Estimated by a model fitted to DFT

Compound  Symmetry  Case  Functional  Result
SiC  -  substitutional Nb on the C sublattice diffusing with a C vacancy [-2], 4H  estimated r2SCAN  diffusion barrier 4.36 eV
monoclinic HfO2  -  complex of Al in place of one Hf atom and B substituting for Hf  ML-estimated HSE06  binding energy with the Fermi level at mid-gap 0.32 eV
α-Al2O3  R-3c  Fe on Al's site next to Ge on Al's site  surrogate HSE06  neutral-state association energy 2.32 eV